Within ML-r2SCAN, orthorhombic MgNi<sub>5</sub> (space group Cmmm) is found to have a width of the hyperbolic frequency range of 0.000 eV.